Neural-network predictions for known or invented materials.

Ba4F4Ca (No. 139) by ML-DFT-r2SCAN -> resistivity–mean free path product along the best axis 28 ×10⁻¹⁶ Ω m²
SrZnF4 (I41/a), O on F's site by ML-DFT-HSE06 (remark: further charges may be stable) -> (0/-) acceptor level below the conduction band 4.1 eV
Sr2CaMn12O24 (No. 65) by ML-r2SCAN+U -> d ln M/d ln V 0.3
GeOF2 (No. 52) by ML-r2SCAN+rVV10 shifted to the HSE06 gap -> energy at which direct absorption first reaches 10 per micrometre 7.3 eV
BeCdSi2P4 (No. 82), chromium atom occupying a cadmium lattice site, in the growth limit that most favours this defect by ML-r2SCAN with HSE06 band edges (remark: further charges may be stable) -> formation energy in the -1 charge state with the Fermi level at the valence band maximum 2.2 eV
CuCdGaS3 (No. 8) by ML-r2SCAN+rVV10 -> elastic stiffness C33 108 GPa
HfInAg2 (No. 123) by ML-DFT-r2SCAN -> Young's modulus E 96 GPa
Ba10Te9Pd5 (No. 164) by ML-r2SCAN+rVV10 -> cohesion energy 4.4 eV atom⁻¹
BaAcInO4 (I4mm) by ML-DFT-r2SCAN -> VB1–VB2 splitting 0.09 eV
Zn4V2O9 (P21), Sn on V's site by ML-r2SCAN with HSE06 band edges (remark: further charges may be stable) -> (0/-) acceptor level below the conduction band 3.0 eV
Nb2Zn3Ga2Ni3 (No. 75) by ML-DFT-r2SCAN -> Poisson's ratio σ 0.32
CaAg2Mg2 (No. 63) by ML-r2SCAN+rVV10 -> R(633 nm) 82 %